Estimates for ideal, clean interfaces

compound & functional & work of separation [J/m²] \\
\hline
I$\bar{4}$ ZnGa$_{2}$Te$_{4}$(100)/P6$_{3}$/mmc InGaO$_{3}$(11$\bar{2}$0) stack & surrogate r2SCAN+rVV10 & 0.53 \\
Cmcm Zr$_{3}$AlN(021)/Pm$\bar{3}$m RuAl(100) stack & surrogate r2SCAN+rVV10 & 6.07 \\